Estimated by a model fitted to DFT

W hopping between interstitial positions in diamond-cubic carbon (+2 charge state) was studied in ML-predicted r²SCAN, where its migration barrier equals 3.42 eV.
W migration by the interstitial mechanism in GaN [P63mc] (wurtzite, charge +1) was studied in estimated r²SCAN, where its migration barrier equals 1.07 eV.
Within ML-predicted r²SCAN, Si hopping between interstitial positions in anatase titania (+2 charge state) is found to have a migration barrier of 1.29 eV.
Within estimated HSE06, Nb hopping between interstitial positions in InP (indium(III) phosphide) (+4 charge state) is found to have a migration barrier of 2.18 eV.
Within ML-estimated HSE06, In hopping between interstitial positions in 4H-silicon carbide (+1 charge state) is found to have a migration barrier of 2.25 eV.
As hopping between interstitial positions in GaP (gallium(III) phosphide) (+3 charge state) was studied in ML-r²SCAN, where its migration barrier equals 1.54 eV.
Zr hopping between interstitial positions in bulk 2H-tungsten diselenide (+2 charge state) was studied in ML-HSE06, where its migration barrier equals 1.71 eV.
Within estimated r²SCAN, migration of the Ge_Si–V_Si pair in orthorhombic nickel monosilicide is found to have a migration barrier of 1.69 eV.